Estimates, from a fitted model

# ML-estimated bulk modulus [GPa]; ML-estimated θ_D [K]; ML-estimated thermal conductivity k [W/(m K)]; ML-estimated atomic volume Ω [Å³]
B12Ba: 182, 1000, 40.1, 8.99
V0.97Au1.97Te0.03: 144, 200, 3.23, 16.15
Ca2Mo2O20P5Sm: 87, 470, 3.27, 12.78
As7K2Rh12: 156, 300, 10.0, 15.69
B6Mn: 227, 1200, 29.0, 7.26
SmCo4Ge: 136, 340, 11.8, 14.30
Br2CoO6: 23.9, 250, 2.49, 14.70
Si0.8Pt0.2: 150, 420, 16.3, 15.53